Predictions of a model fitted to DFT for materials that may not exist:

Within ML-GW (G₀W₀@r2SCAN), Bi2 O12 Se3 in C2/c is found to have an estimated bandgap energy of 5.76 eV.
RbHgS in Cmmm was studied in ML-DFT-r2SCAN, where its formation energy equals -0.78 eV/atom.
Within ML-HSE06+SOC, In0.0625Al0.5625Ga0.375As/AlxGa1−xAs (x = 0.625), pseudomorphic on GaAs(110) (remark: this method failed a lab check) is found to have a conduction band discontinuity ΔEc (positive if higher in the second layer) of -0.01 eV.
Within ML-DFT-r2SCAN, amorphous SiO2/HfO2 with a mixed-oxide dipole layer (75% Ba, 25% P) (remark: a learned potential made the glass; this method failed a lab check; the HfO2 is largely crystalline) is found to have a Vt shift of -1.179 V.
Within ML-DFT-r2SCAN, non-crystalline Si–Mg–O–N (26.5 at.% Si, 12.5 at.% Mg, 52.5 at.% O and 8.6 at.% N) (remark: a learned potential made the glass) is found to have an estimated gap with tail states of 3.68 eV.
A Nd-for-Ag substitution in AgZn2GaO4 in I-42m was studied in ML-r2SCAN with HSE06 band edges (remark: further charges may be stable; 4f levels left out), where its transition level ε(0/+1) measured from the VBM equals 1.63 eV.
amorphous In50Sn25Ga16Al9 oxide was studied in ML-DFT-r2SCAN (remark: a learned potential made the glass), where its total dielectric constant (electronic + ionic) equals 14.6.
Within ML-r2SCAN, without spin-orbit coupling, over all directions, Mg2CdZnS4 in I-42m is found to have a CBM effective mass of 0.243 m₀.
non-crystalline Zn–Mg–In–O (27.2 at.% Zn, 20.3 at.% Mg, 2 at.% In and 50.5 at.% O) was studied in ML-r2SCAN+rVV10 (remark: a learned potential made the glass), where its ρ equals 4.56 g/cm3.
YPt3 on a cadmium selenide (000-1) substrate was studied in ML-r2SCAN with HSE06 band edges (remark: this method failed a lab check), where its n-type barrier height equals -0.03 eV.
Pm-3m YbIn(111) on Fm-3m Na2O(111) was studied in ML-r2SCAN+rVV10 with HSE06 band edges (remark: this method failed a lab check), where its n-type barrier height equals 0.39 eV.
Within ML-r2SCAN and HSE06, Al2 Pt1 S4 in I-4 is found to have a total (electronic + ionic) dielectric constant of 8.2.
Within ML-r2SCAN+rVV10, non-crystalline InGeSbSe (atomic ratio In:Ge:Sb:Se = 4:3:6:87) (remark: a learned potential made the glass) is found to have a ρ of 4.50 g/cm3.
K6Sn2Br4O5 in P1 was studied in ML-DFT-r2SCAN, where its total (electronic + ionic) dielectric constant equals 6.8.
the (111) Ca1 Te1 surface in Fm-3m was studied in ML-DFT-r2SCAN, where its ionization potential equals 4.42 eV.
Within ML-DFT-r2SCAN, the (10-11) surface of ScCr3B2 in P6/mmm is found to have a vacuum work function of 3.90 eV.
Within ML-DFT-r2SCAN, Ge3 Nd4 O12 in F-43m (temperature: 300) is found to have a κL (avg., isotopically pure, 300 K, r2SCAN-BTE) of 2.73 W/(m K).
the interface between AgMg(110) and PdCoO2(01−12) was studied in ML-r2SCAN+rVV10 (remark: this method failed a lab check), where its W_sep equals 2.25 J/m2.
Within ML-DD-RSH-CAM, a Sb(In) center in ordered In0.5Al0.5Sb in I-42d (remark: further charges may be stable) is found to have a transition level ε(-1/0) measured from the VBM of 1.46 eV.
Bi3 Ga5 O12 in Ia-3d was studied in ML-DFT-HSE06, where its estimated bandgap energy equals 4.42 eV.
the rhombohedral neodymium aluminate (0001)/orthorhombic InGaN2(010) [wurtzite (10-10)] interface was studied in ML-r2SCAN+rVV10 (remark: this method failed a lab check), where its W_sep equals 1.53 J/m2.
Al4 O9 Y2 in Pbam was studied in ML-DFT-r2SCAN, where its direction-averaged coefficient of linear thermal expansion (CLTE) at 300 K equals 4.9 ppm/°C.
Within ML-r2SCAN+rVV10 with HSE06 band edges, a Ru(Te) center in Ag1 Te1 Tl1 in Pnma (growth conditions giving the lowest defect formation energy) (remark: further charges may be stable) is found to have a formation energy (EF = Eg/2) of 3.22 eV.
the (100) Al2 Ge1 S1 surface in I-43m was studied in ML-DFT-r2SCAN, where its surface energy equals 0.89 J/m2.